Source of all values: a machine-learned model estimating the named method's output, not calculations or measurements. Some random noise has been added.

Result for Mg at a site normally held by Si where Hf$_{5}$Ge$_{3}$ (Mn5Si3 type) meets SiGe(110) (remark: an idealized interface), ML-estimated DFT (r2SCAN) level, interfacial dopant segregation energy: -2.0 eV.
According to ML-estimated DFT (r2SCAN), the bulk-to-interface transfer energy (dopant energy at the best interface site minus that in the semiconductor) for B substituting for Si sitting between the Nb film and the SiGe(110) surface (remark: an idealized interface) equals about 0.0 eV.
Turning to the Cl_i defect at the boundary between Si(111) and a film of Li (remark: an idealized interface), the ML-estimated DFT (r2SCAN) segregation energy per dopant atom amounts to -6.61 eV.
Applied to Cu at an interstitial site at the interface that Si(111) forms with Y (remark: an idealized interface), ML-estimated DFT (r2SCAN) gives the segregation energy (negative when the best interface site is more stable than a site inside the semiconductor) as -2.4 eV.
In this work, the interface segregation energy for the HfSi$_{2}$/Ge(110) heterointerface hosting Sn on a host lattice site (remark: an idealized interface) at the ML-estimated DFT (r2SCAN) level is about -0.10 eV.
If ML-estimated DFT (r2SCAN) is used for Zn on the Ge sublattice at an interface site in the Sc$_{3}$Si$_{5}$ (AlB2 type with ordered vacancies)/Ge(001) stack (remark: an idealized interface), the resulting interface segregation energy (lowest-energy interface site minus semiconductor bulk site) is -1.0 eV.
The entry for an interface between Ni and Si(001) containing a single Pd interstitial (remark: an idealized interface) records the ML-estimated DFT (r2SCAN) segregation energy (energy change on moving the dopant from inside the semiconductor to its most stable interface site) as -2.4 eV.
